Estimates for ideal, clean interfaces

With ML-estimated r2SCAN+rVV10, we obtain for the body-centered cubic tantalum(100)/face-centered cubic rhodium(111) interface a work of separation of 5.67 J m⁻².
Calculations on the tetragonal zirconium trialuminide (001)/B2 TbZn(100) interface with ML-estimated r2SCAN+rVV10 yield a work of separation of 2.66 J m⁻².
With ML-estimated r2SCAN+rVV10, we obtain for the full-Heusler Co₂FeSi(111)/trigonal titanium disulfide (0001) interface (remark: this method failed a lab check: work of separation) a work of separation of 2.84 J m⁻².
Calculations on the cubic LuRh₂(110)/cubic zirconium dodecaboride (110) interface with ML-estimated r2SCAN+rVV10 yield a work of separation of 4.98 J m⁻².
With ML-estimated r2SCAN+rVV10, we obtain for the cubic rubidium iodide (100)/cubic hafnium oxide (110) interface a work of separation of 0.63 J m⁻².
With ML-estimated r2SCAN+rVV10, we obtain for Pmmn Cu3Al(021) on Im-3m Cr(110) a work of separation of 3.54 J m⁻².
Calculations on the body-centered cubic tantalum(110)/α-NaFeO2-type potassium bismuth sulfide (112̄0) interface with ML-estimated r2SCAN+rVV10 (remark: this method failed a lab check: work of separation) yield a work of separation of 2.49 J m⁻².
With ML-estimated r2SCAN+rVV10, we obtain for the orthorhombic nickel monosilicide (011)/cubic argon(111) interface (remark: this method failed a lab check: work of separation) a work of separation of 0.16 J m⁻².
Calculations on the tetragonal CuMnAs(100)/hexagonal rhenium(0001) interface with ML-estimated r2SCAN+rVV10 yield a work of separation of 3.67 J m⁻².
Calculations on the cubic LaRh₂(100)/B1 lithium fluoride (100) interface with ML-estimated r2SCAN+rVV10 (remark: this method failed a lab check: work of separation) yield a work of separation of 0.54 J m⁻².
With ML-estimated r2SCAN+rVV10, we obtain for the tetragonal Ba₂ZrO₄(001)/cubic magnesium aluminate (100) interface a work of separation of 1.46 J m⁻².
Calculations on the tetragonal zinc cyanamide (110)/cubic Ca₃SnO(110) interface with ML-estimated r2SCAN+rVV10 yield a work of separation of 1.19 J m⁻².
With ML-estimated r2SCAN+rVV10, we obtain for Cmcm CaPtO3(010) on Pnma InSbS3(001) a work of separation of 1.07 J m⁻².
With ML-estimated r2SCAN+rVV10, we obtain for the orthorhombic lanthanum yttrium oxide (100)/orthorhombic lanthanum indate (001) interface a work of separation of 2.38 J m⁻².
Calculations on the MAX-phase V₂GaC(0001)/body-centered cubic tungsten(110) interface with ML-estimated r2SCAN+rVV10 yield a work of separation of 6.06 J m⁻².
With ML-estimated r2SCAN+rVV10, we obtain for the hexagonal Al₅C₃N(0001)/trigonal tin diselenide (0001) interface a work of separation of 0.38 J m⁻².
Calculations on the orthorhombic Y₃Ge₅(010)/cubic rubidium iodide (110) interface with ML-estimated r2SCAN+rVV10 (remark: this method failed a lab check: work of separation) yield a work of separation of 0.43 J m⁻².
Calculations on the rhombohedral boron subarsenide (0001)/monoclinic vanadium pentoxide (001) interface with ML-estimated r2SCAN+rVV10 yield a work of separation of 1.92 J m⁻².
With ML-estimated r2SCAN+rVV10, we obtain for platinum(111) on tantalum hemicarbide (0001) (anti-CdI2 structure) (remark: this method has passed no lab check, and failed one on pairs that react) a work of separation of 6.23 J m⁻².
Calculations on strontium(001) on zinc oxide (101̄0) (wurtzite structure) with ML-estimated r2SCAN+rVV10 (remark: this method failed a lab check: a work of adhesion's change between two substrates) yield a work of separation of 1.42 J m⁻².
With ML-estimated r2SCAN+rVV10, we obtain for the hexagonal chromium aluminum carbide (101̄0)/inverse perovskite Ti₃InN(100) interface a work of separation of 2.75 J m⁻².
With ML-estimated r2SCAN+rVV10, we obtain for P6/mmm NbB2(10-11) on I-42d ZnSnP2(100) (remark: this method failed a lab check: work of separation) a work of separation of 1.29 J m⁻².
With ML-estimated r2SCAN+rVV10, we obtain for the cubic ScPd₃(111)/body-centered cubic lithium(111) interface a work of separation of 2.21 J m⁻².
With ML-estimated r2SCAN+rVV10, we obtain for P4/mmm PdHg(111) on Im-3m W(110) a work of separation of 3.48 J m⁻².